Calculated results with some random noise added

HfZrO4 in Pc, complex of gallium replacing a hafnium atom and a titanium atom occupying a hafnium site, an ordered alloy by approximate HSE06 -> binding energy (positive if they attract) (Ga_Hf(-1) + Ti_Hf(-2) → Ga_Hf–Ti_Hf(-3)) -0.21 eV
zinc-blende InP in F-43m, complex of C substituting for P and the P monovacancy at nearest-neighbour separation by approximate HSE06 -> equilibrium binding energy at the conduction band's bottom 0.16 eV
α-quartz SiO2, O_i interstitial by approximate HSE06 -> transition level above valence band (+1/0) 1.04 eV
WS2 in P63/mmc, Zn atom at an interstitial site carrying total charge +2, bulk 2H by approximate r2SCAN -> migration barrier (within the (0 0 1) plane) 0.72 eV
Al2O3 in R-3c, Sn migration by the vacancy mechanism, corundum, on Al's site, paired with a vacancy of Al, charge -2 by approximate r2SCAN (remark: 1 of the search's elastic bands or relaxations gave no result, which could hide a lower path) -> migration enthalpy (within the (0 0 1) plane) 2.92 eV
hafnon, HfSiO4, substitutional Y on the Hf site in the first coordination shell of one P atom in place of a host Si atom by approximate HSE06 -> fixed-charge binding energy for P_Si(+1) + Y_Hf(-1) → P_Si–Y_Hf(0) 0.66 eV
β-Ga2O3, 1NN complex of H at an interstitial site with a single O vacancy by approximate HSE06 (remark: the atom fills the vacancy) -> pair binding energy (v_O(0) + H_i(+1) → v_O–H_i(+1)) 0.63 eV
rutile tin dioxide, interstitial vanadium diffusion, q = +3, unpaired electrons: 2 by approximate r²SCAN -> migration energy along [0 0 1] 0.45 eV
HfO2 in Pca21, magnesium in place of one hafnium atom beside substitutional lanthanum on the hafnium sublattice by approximate HSE06 -> ε(0/-1) above the valence band maximum 1.18 eV
C in Fd-3m, Ge at a C site next to a vacancy on the C site by approximate HSE06 -> binding energy of the pair in charge state +1 5.73 eV
crystalline InGaZnO4, with Ga and Zn ordered in rows, Zn_Ga-H_i pair by approximate HSE06 -> pair binding energy (Zn_Ga(0) + H_i(+1) → Zn_Ga–H_i(+1)) -0.08 eV
alpha-quartz GeO2 in P3121, Si on Ge's site next to interstitial H by approximate HSE06 (remark: the host may rearrange around Si_Ge–H_i(-1); the host may rearrange around H_i(-1)) -> reaction energy gain for Si_Ge(0) + H_i(-1) → Si_Ge–H_i(-1) 0.38 eV
monoclinic ZrO2, magnesium in place of one zirconium atom paired with silicon on the zirconium site by approximate HSE06 -> binding energy for E_F pinned at mid-gap 0.6 eV
h-BN in P63/mmc, Si replacing a B atom paired with a V_N vacancy by approximate HSE06 (remark: Si_B–v_N(0) has rearranged away from the named sites) -> position of the 0/-1 level above the VBM 4.17 eV
bixbyite In2O3 in Ia-3, single Al atom replacing In in the first coordination shell of the Ga-on-In substitution by approximate HSE06 -> transition level above valence band (+1/0) 0.53 eV
GaN in P63mc, Al migration by the interstitial mechanism, wurtzite, charge +3 by approximate r2SCAN -> migration barrier (within the (0 0 1) plane) 0.79 eV
bixbyite Y2O3, nearest-neighbor pair of the Y vacancy and Si at an Y site by approximate HSE06 (remark: Si_Y–v_Y(+2) can rearrange into a lower defect; the host may rearrange around Si_Y–v_Y(+2); a lower state of Si_Y–v_Y(+2) may be missing; the host may rearrange around Si_Y–v_Y(+1)) -> ε(+2/+1) above the valence band maximum 0.53 eV
SnO, diffusing Cu interstitials [+1], tetragonal by approximate r2SCAN -> migration enthalpy (within the (0 0 1) plane) 0.91 eV
wurtzite AlN in P63mc, B on the Al site paired with a N_i interstitial by approximate HSE06 -> energy of the +3/+2 transition below the conduction band bottom 5.3 eV
β-Si3N4, magnesium atom occupying a silicon site paired with a silicon atom occupying a nitrogen site by approximate HSE06 -> ε(-1/-2) − E_V 4.02 eV
anatase TiO2, interstitial H atom paired with the V_Ti defect at nearest-neighbour distance by approximate HSE06 (remark: the host may rearrange around v_Ti(0)) -> binding energy for E_F pinned at mid-gap 1.1 eV
wurtzite ZnO, Mg_Zn substitution beside fluorine in place of one oxygen atom by approximate HSE06 -> neutral complex dissociation energy -0.06 eV
zinc-blende ZnSe in F-43m, Se vacancy next to an extra, interstitial H atom by approximate HSE06 -> transition level for +1/-1 relative to the VBM 2.08 eV
4H-SiC, N_C substitutional defect immediately neighbouring Sc substituting for Si by approximate HSE06 -> pair binding energy (N_C(+1) + Sc_Si(-1) → N_C–Sc_Si(0)) 1.81 eV